ML estimates (not simulated directly).

Crystal & Theory & Remark & Tensile modulus [GPa] \\
\hline
a-Nb–Mg–Sr–Al–O–N (15.4 at.% Nb, 10.7 at.% Mg, 8.5 at.% Sr, 8.1 at.% Al, 32.1 at.% O and 25.2 at.% N) & ML-r2SCAN+rVV10 & a learned potential made the glass & 104 \\
a-InGeTeSe (atomic ratio In:Ge:Te:Se = 16:23:24:37) & ML-r2SCAN+rVV10 & a learned potential made the glass & 26 \\
amorphous Co66Si17Hf17 oxide & ML-r2SCAN+rVV10 & a learned potential made the glass & 101 \\
amorphous AlZrYB alloy (atomic ratio Al:Zr:Y:B = 61:18:9:12) & ML-r2SCAN & a learned potential made the glass; the modulus is about 15% above a fully relaxed glass's & 109 \\
a-Sn–Ge–W–Al–O (18.21 at.% Sn, 10.41 at.% Ge, 2.93 at.% W, 0.98 at.% Al and 67.48 at.% O) & ML-r2SCAN+rVV10 & a learned potential made the glass & 92 \\
a-SiC0.741N0.111 (ρ = 2.506 g/cm³) & ML-r2SCAN+rVV10 & a learned potential made the glass & 202 \\
a-Al–Zr–Hf–Y–O–N (27.7 at.% Al, 7.3 at.% Zr, 3.7 at.% Hf, 2 at.% Y, 44.4 at.% O and 14.8 at.% N) & ML-r2SCAN+rVV10 & a learned potential made the glass & 159 \\
amorphous NiTaP alloy (atomic ratio Ni:Ta:P = 71:21:8) & ML-r2SCAN & a learned potential made the glass; the modulus is about 15% above a fully relaxed glass's & 144 \\
a-Zn–Si–Ga–W–O (17.3 at.% Zn, 9.4 at.% Si, 8.6 at.% Ga, 3.9 at.% W and 60.8 at.% O) & ML-r2SCAN+rVV10 & a learned potential made the glass & 75 \\
a-GeAsTe (atomic ratio Ge:As:Te = 11:57:32) & ML-r2SCAN+rVV10 & a learned potential made the glass & 24 \\
amorphous Hf60Nb25Sr15 oxide & ML-r2SCAN+rVV10 & a learned potential made the glass & 110 \\
a-Zn–Ga–Al–Sn–O (33.6 at.% Zn, 4.6 at.% Ga, 4.1 at.% Al, 3.7 at.% Sn and 54 at.% O) & ML-r2SCAN+rVV10 & a learned potential made the glass & 101 \\
a-GeSbSe (atomic ratio Ge:Sb:Se = 33:14:53) & ML-r2SCAN+rVV10 & a learned potential made the glass & 24 \\
amorphous Si33B40N27 at 2.576 g/cm³ & ML-r2SCAN+rVV10 & a learned potential made the glass & 197 \\
a-Ta–Si–Ba–O (19.18 at.% Ta, 10.35 at.% Si, 0.91 at.% Ba and 69.56 at.% O) & ML-r2SCAN+rVV10 & a learned potential made the glass & 77 \\
a-Ti–Ge–La–O (24.2 at.% Ti, 5.5 at.% Ge, 4.4 at.% La and 65.9 at.% O) & ML-r2SCAN+rVV10 & a learned potential made the glass & 106 \\
a-Si–Bi–O–N (20.3 at.% Si, 18 at.% Bi, 49.3 at.% O and 12.3 at.% N) & ML-r2SCAN+rVV10 & a learned potential made the glass & 70 \\
a-B–Ca–Li–P–O (15.4 at.% B, 13.3 at.% Ca, 7.3 at.% Li, 6.9 at.% P and 57.2 at.% O) & ML-r2SCAN+rVV10 & a learned potential made the glass & 62 \\
a-SiSbTeS (atomic ratio Si:Sb:Te:S = 28:3:9:60) & ML-r2SCAN+rVV10 & a learned potential made the glass & 12 \\
a-Zr–Ga–O–N (34.8 at.% Zr, 4.3 at.% Ga, 30.4 at.% O and 30.4 at.% N) & ML-r2SCAN+rVV10 & a learned potential made the glass & 148 \\
a-Sn–Si–Ga–O (22.6 at.% Sn, 6.5 at.% Si, 5.1 at.% Ga and 65.8 at.% O) & ML-r2SCAN+rVV10 & a learned potential made the glass & 110 \\
amorphous In49Al25Sn16B10 oxide & ML-r2SCAN+rVV10 & a learned potential made the glass & 114 \\
a-Ti–Nb–Zr–O (24.12 at.% Ti, 7.07 at.% Nb, 0.96 at.% Zr and 67.85 at.% O) & ML-r2SCAN+rVV10 & a learned potential made the glass & 111 \\
a-Ga–Ti–Si–O–N (32.1 at.% Ga, 7.4 at.% Ti, 3.9 at.% Si, 28.3 at.% O and 28.3 at.% N) & ML-r2SCAN+rVV10 & a learned potential made the glass & 137 \\